ML estimates (not simulated directly):

When tetragonal CoNi₆Hf (space group P4/mmm) is calculated with ML-r²SCAN, the d(log moment)/d(log volume) is 0.63.

We ran ML-r²SCAN on tetragonal SrAlP (space group P4/nmm) and found that its Fermi-level density of states is 0.182 per eV per atom.

We ran ML-r²SCAN on tetragonal NInIr₂B (space group P4/mmm) and found that its optical dielectric constant (real part, 633 nm) is 4.2.

When BiInO3 (space group R3c) is calculated with ML-r²SCAN+U, the band gap pressure coefficient is -4 meV/GPa.

When tetragonal RhPt₇Ge₂Bi₂ (space group I4/mmm) is calculated with ML-r²SCAN, the Fermi-level density of states is 0.60 per eV per atom.

We ran ML-r²SCAN on tetragonal La₂HfN₃ (space group P4/nmm) and found that its Fermi-level density of states is 0.296 per eV per atom.

We ran ML-r²SCAN on orthorhombic SrCo₂IrSi₂ (space group Imma) and found that its ε_2^inter(0.75 eV) is 26.2.

We ran ML-r²SCAN+rVV10 on monoclinic Ba₉Li₈Sn₂O₉ (space group P2₁/c) and found that its shear wave velocity is 2.34 km s⁻¹.

We ran ML-r²SCAN+U on orthorhombic KZnF₃ (space group Pnma) and found that its T_D derived from the average phonon frequency is 418 K.

We ran ML-r²SCAN + SOC on monoclinic Bi₂(SeO₄)₃ (space group C2/c) and found that its SOC-induced spin-splitting parameter α (conduction band) is 0.0000 eV Å.

We ran ML-r²SCAN+rVV10 on orthorhombic YLa₅P₆ (space group Immm) and found that its ε_2^inter(2 eV) is 7.9.

When CaIrB (space group Fm-3m) is calculated with ML-r²SCAN, the Poisson's ratio (μ) is 0.311.